These calculated values have been blurred a little, so none is exact.

Approximate DFT-HSE06 E_bind for neutral pair from neutral constituents (isolated defects minus complex) for the C_O-Sn_In complex in bixbyite indium(III) oxide: -0.25 eV.
This section concerns Si on Zr's site next to interstitial O in monoclinic ZrO2 (P21/c), whose E_bind for neutral pair from neutral constituents (isolated defects minus complex) in approximate DFT-HSE06 is about 0.57 eV.
Approximate DFT-HSE06 | the Si_Ga-Si_Ga complex in CuAu-type GaInAs2 (alloy in an ordered configuration) (remark: Si_Ga–Si_Ga(+2) can rearrange into a lower defect) | E_bind for neutral pair from neutral constituents (isolated defects minus complex) | -0.43 eV
The E_bind for neutral pair from neutral constituents (isolated defects minus complex) obtained with approximate DFT-HSE06 for the Ge_In-Ge_In complex in bixbyite indium(III) oxide is -0.45 eV.
For the E_bind for neutral pair from neutral constituents (isolated defects minus complex) for the N_O-Si_Zn complex in B4 zinc(II) oxide, the approximate DFT-HSE06 value is about 2.9 eV.
The entry for C on O's site next to Li on Ga's site in beta-Ga2O3 (C2/m) (remark: C_O–Li_Ga(0) has rearranged away from the named sites) records the approximate DFT-HSE06 E_bind for neutral pair from neutral constituents (isolated defects minus complex) as about 3.3 eV.
What does approximate DFT-HSE06 give for the E_bind for neutral pair from neutral constituents (isolated defects minus complex) of F on O's site next to La on Zr's site in ZrSiO4 (I41/amd)? 5.57 eV.
For reference, the approximate DFT-HSE06 E_bind for neutral pair from neutral constituents (isolated defects minus complex) for the Sn_In-V_O complex in bixbyite indium(III) oxide is 0.2 eV.
Turning to the C_Ga-Ca_Ga complex in wurtzite gallium(III) nitride, the approximate DFT-HSE06 E_bind for neutral pair from neutral constituents (isolated defects minus complex) amounts to about 4.56 eV.
Turning to Ca on Ga's site next to interstitial Ga in β-Ga2O3 (C2/m), the approximate DFT-HSE06 E_bind for neutral pair from neutral constituents (isolated defects minus complex) amounts to about 4.7 eV.
If approximate DFT-HSE06 is used for Ge on Al's site next to Zr on Al's site in wurtzite AlN (P63mc), the resulting E_bind for neutral pair from neutral constituents (isolated defects minus complex) is about 1.24 eV.
The table lists the approximate DFT-HSE06 E_bind for neutral pair from neutral constituents (isolated defects minus complex) for the Ta_Mo-V_S complex in 2H-molybdenum disulphide (No. 194) as 0.35 eV.
Applied to the Mg_Ti-N_O complex in anatase titania (No. 141), approximate DFT-HSE06 gives the E_bind for neutral pair from neutral constituents (isolated defects minus complex) as 3.18 eV.
In this work, the E_bind for neutral pair from neutral constituents (isolated defects minus complex) for the Hf_In-V_Zn complex in InGaZnO4 (IGZO) (No. 10, alloy in an ordered configuration) (remark: the host may rearrange around v_Zn(0)) at the approximate DFT-HSE06 level is 2.84 eV.
With the approximate DFT-HSE06 functional, the E_bind for neutral pair from neutral constituents (isolated defects minus complex) for the V_Si-H_i complex in beta-silicon nitride (No. 176) (remark: the host may rearrange around v_Si–H_i(0); v_Si can rearrange into a lower defect) works out to about 5.3 eV.
